Output of a DFT surrogate (not first-principles results).

PdLa2O5 (P2_1/c, No. 14)
functional: ML-r2SCAN
mh*: 4.6 m_e

In3Pd2 (P-3m1, No. 164), Vac_Pd^{0} center, in the palladium-rich limit
functional: ML-r2SCAN
formation energy E_f: 1.39 eV

Ni2P on Si(110), with segregated Mg
functional: ML-r2SCAN with HSE06 band edges
remark: this method failed a lab check
n-type SBH: 0.46 eV

GaKTe2 (I4/mcm, No. 140)
functional: ML-r2SCAN+rVV10, averaged at 300 K
average hole effective mass: 0.71 m_e

HgTi3S6 (C2/m)
functional: ML-r2SCAN+rVV10
unscreened plasma frequency: 2.25 eV

Mo2N(001) [I4_1/amd] deposited on W(100) [Im-3m]
functional: ML-r2SCAN+rVV10
remark: this method failed a lab check
W_sep: 6.00 J/m^2

TaGaO3 (C2/m, No. 12)
functional: ML-r2SCAN
formation enthalpy: -2.43 eV per atom

Ca2Pt5Ga4 (Fmmm)
functional: ML-r2SCAN
unscreened plasma frequency: 3.75 eV

NiScAs (Pnma, No. 62)
functional: ML-r2SCAN
G-modulus: 77 GPa

Ti2Sr2Sb2OF2 (I4/mmm, No. 139), Vac_F^{0} center, in the fluorine-rich limit
functional: ML-r2SCAN
formation energy E_f: 6.42 eV

TiS2/1L-WSe2 contact
functional: ML-r2SCAN+rVV10
work of adhesion W_adh for rigid separation: 0.31 J/m^2

Pb2Te4I (Cmcm), (010) surface
functional: ML-r2SCAN+rVV10
E_vac − EF: 5.08 eV